Ta4AuTe2 (tantalum gold telluride) [Cmcm] / ML-DFT (r2SCAN) / optical reflectivity R at 633 nm 50.4 %
intermetallic Rh2AgAu3 [Fddd] / ML-DFT (r2SCAN) / optical reflectivity R at 633 nm 67.8 %
CaLaPd2P2 (calcium lanthanum palladium phosphide) [P63/mmc] / ML-DFT (r2SCAN) / optical reflectivity R at 633 nm 39.8 %
InPu2F8 (indium plutonium fluoride) [Cm] / ML-DFT (r2SCAN) / optical reflectivity R at 633 nm 9.3 %
Sr2Cu5Zn5 [Pmmm] / ML-DFT (r2SCAN) / optical reflectivity R at 633 nm 78.3 %
intermetallic PrPd4Ag [P4/mmm] / ML-DFT (r2SCAN) / optical reflectivity R at 633 nm 51.6 %
intermetallic Ba6Mo2RhAu3 [C2/m] / ML-DFT (r2SCAN) / optical reflectivity R at 633 nm 47.7 %
intermetallic TaVCo2 [P4/mmm] / ML-DFT (r2SCAN) / optical reflectivity R at 633 nm 49.7 %
Al8PdIn3 [P4/mmm] / ML-DFT (r2SCAN) / optical reflectivity R at 633 nm 83.0 %
Sr2Pd2Pt [Immm] / ML-DFT (r2SCAN) / optical reflectivity R at 633 nm 44.2 %
La3RuPb [P63/mmc] / ML-DFT (r2SCAN) / optical reflectivity R at 633 nm 52.9 %
Hf6Co5Cu [Immm] / ML-DFT (r2SCAN) / optical reflectivity R at 633 nm 43.6 %
intermetallic Ca2PdSn6 [Amm2] / ML-DFT (r2SCAN) / optical reflectivity R at 633 nm 61.3 %
RhPt6Pd5 [Immm] / ML-DFT (r2SCAN) / optical reflectivity R at 633 nm 77.2 %
intermetallic Ag3Au4Os2 [C2/m] / ML-DFT (r2SCAN) / optical reflectivity R at 633 nm 64.5 %
Hf2Ta4Al3C3 (hafnium tantalum aluminum carbide) [C2/c] / ML-DFT (r2SCAN) / optical reflectivity R at 633 nm 48.6 %
intermetallic Ca12Pd6Bi [Cmmm] / ML-DFT (r2SCAN) / optical reflectivity R at 633 nm 53.7 %
intermetallic CePd2Al [Pnma] / ML-DFT (r2SCAN) / optical reflectivity R at 633 nm 56.1 %
Pd5GaO (palladium gallium oxide) [P4/mmm] / ML-DFT (r2SCAN) / optical reflectivity R at 633 nm 60.7 %
TmCu2Ni8As2P4 [I4/mmm] / ML-DFT (r2SCAN) / optical reflectivity R at 633 nm 51.4 %
intermetallic Ca8Au3Al2 [P4/nbm] / ML-DFT (r2SCAN) / optical reflectivity R at 633 nm 67.7 %
intermetallic YbNi5 [P6/mmm] / ML-DFT (r2SCAN) / optical reflectivity R at 633 nm 63.5 %
Zr3C2Bi [P63/mmc] / ML-DFT (r2SCAN) / optical reflectivity R at 633 nm 56.1 %
Zr2Rh5ZnB2 (zirconium rhodium zinc boride) [P4/mbm] / ML-DFT (r2SCAN) / optical reflectivity R at 633 nm 52.3 %
intermetallic ScZrRuPb [F-43m] / ML-DFT (r2SCAN) / optical reflectivity R at 633 nm 47.2 %
TaNb2As (tantalum niobium arsenide) [I-4] / ML-DFT (r2SCAN) / optical reflectivity R at 633 nm 56.7 %
LaY6Se8 (lanthanum yttrium selenide) [Fm-3m] / ML-r2SCAN+rVV10 / optical reflectivity R at 633 nm 26.0 %
Ca15La3Co4HgRh [F-43m] / ML-DFT (r2SCAN) / optical reflectivity R at 633 nm 58.2 %
Ba3GaCo3Ag6Ge9 [P4/nmm] / ML-DFT (r2SCAN) / optical reflectivity R at 633 nm 54.5 %
intermetallic Ca3Ga3Al [C2/m] / ML-DFT (r2SCAN) / optical reflectivity R at 633 nm 53.8 %
intermetallic NiPtCa2 [Pmc21] / ML-DFT (r2SCAN) / optical reflectivity R at 633 nm 48.7 %
Y7AlBi3C3 (yttrium aluminum bismuth carbide) [R3m] / ML-DFT (r2SCAN) / optical reflectivity R at 633 nm 47.8 %